Output of a DFT surrogate (not calculations).

formula & space group & system & functional & remark & result \\
\hline
AlGeSe3 & P-31m & - & ML-hybrid DFT (HSE06) & - & predicted band gap 2.17 eV \\
AlAs/In0.5625Al0.4375As on Ge(110) & - & - & ML-HSE06+SOC & this method failed a lab check & conduction-band offset (second layer minus the first layer) -0.15 eV \\
N1 Nb2 Pt1 & P4/nmm & - & ML-DFT (r2SCAN) & - & ρ(300 K) 36.6 μΩ cm \\
amorphous SiO$_{2}$/HfO$_{2}$ gate stack with 50% Ac–50% Sm oxide dipole layer & - & - & ML-DFT (r2SCAN) & a learned potential made the glass; this method failed a lab check; the HfO2 is largely crystalline & threshold voltage shift ΔV$_{th}$ -0.558 V \\
non-crystalline Ge$_{29}$P$_{16}$S$_{55}$ (at.%) & - & - & an ML model of a learned potential & - & density ρ 2.84 g/cm³ \\
non-crystalline Ge$_{31}$Sb$_{7}$Te$_{14}$S$_{48}$ (at.%) & - & - & ML-r2SCAN+D3 & a learned potential made the glass & predicted band gap excluding tail states 1.63 eV \\
Sr3Zn3As2PH3 & Pna21 & - & ML-DFT (r2SCAN) & - & hole effective mass m$_{p}$* 0.61 m_e \\
NbVSi2Se2 & P4mm & - & ML-DFT (r2SCAN) & - & predicted band gap 0.00 eV \\
non-crystalline GeO$_{2}$–B$_{2}$O$_{3}$ (97.4 mol% GeO$_{2}$, 2.6 mol% B$_{2}$O$_{3}$) & - & - & ML-DFT (r2SCAN) & a learned potential made the glass & low-frequency dielectric constant 5.50 \\
Au2 Cu1 Sn1 & Fm-3m & - & ML-DFT (r2SCAN) & - & ρ(300 K) 15.2 μΩ cm \\
Cd(0001) bonded to rock salt-structured NbN(110) & - & - & ML-r2SCAN+rVV10 & this method failed a lab check & ideal work of separation 1.84 J m⁻² \\
Fe1 In2 Mn1 O6 & P2$_{1}$/c & 300 K & ML-r2SCAN+U & - & κ$_{L}$ (isotopically pure) 3.7 W/m·K \\